All values below are estimates from a machine-learned model of what the named method would give, not calculations or measurements. Some random noise has been added.

System: RuAl (110) on CrB-structured NbB (111) with Cr at a coverage of 1/2 ML trapped beneath the film (remark: not checked against measurements); functional: ML-predicted r²SCAN; relaxed separation work (lower of the values for leaving the impurity on the film or on the substrate): 4.0 J/m².
What does ML-predicted HSE give for the binding energy E_b for neutral defects (isolated defects minus complex) of a Re atom occupying a Hf lattice site complexed with a vanadium atom occupying a Hf lattice site in monoclinic HfO2? 3.7 eV.
The ML-predicted r²SCAN prediction for the segregation energy (negative when the best interface site is more stable than a site inside the semiconductor) of a single In atom replacing Si at the interface of Gd3Si5 on SiGe (001) (remark: an idealized interface) is -1.1 eV.
For reference, the ML-predicted r²SCAN interfacial segregation energy for B on a host lattice site at the Er (hcp)/Si (110) interface (remark: an idealized interface) is -1.1 eV.
With exchange and correlation described by ML-predicted r²SCAN, the work of separation for a film of V (110) on TiO2 (100) (rutile type) with an amount of Al equivalent to 3/4 ML at the interface (remark: not checked against measurements) is about 1.33 J/m².
Using ML-predicted HSE, we find that the binding energy of the complex (neutral pair from neutral constituents, energy released on pairing) for Sb on Se's site next to Zr on W's site in 2H-WSe2 (P63/mmc) is 0.0 eV.
For the relaxed adhesion energy (work per area to split the interface, minimized over which surface keeps the impurity) of Ni (111) on N-terminated ε-Fe2N-structured Ta2N (11-21) with 7.8e14 atoms/cm² of N where the two meet (remark: not checked against measurements), ML-predicted r²SCAN yields about 1.2 J/m².
The ML-predicted r2SCAN+rVV10 data give the impurity-modified work of separation for a layer of Ni (001) on a substrate of O-terminated delafossite-structured PtCoO2 (0001) with F at an areal density of 13.6 nm^-2 sandwiched between them (remark: this method has passed no lab check, and failed one on pairs that react) as 0.6 J/m².
The ML-predicted r²SCAN number for the interface segregation energy (lowest-energy interface site minus semiconductor bulk site) of a single Cr interstitial at an interface site in the TiSi/Ge (111) stack (remark: an idealized interface) is about -2.20 eV.
